Surrogate-model predictions

Task: estimate the estimated r2SCAN+rVV10 result for La(111) on SiC(11−20) (4H structure) (remark: this method failed its lab check).
Answer: work of separation 2.93 J/m²

Q: What does estimated r2SCAN+rVV10 give for ε-Cu$_{15}$Si$_4$(100) deposited on fcc Rh(100)?
A: The work of separation is 4.7 J/m².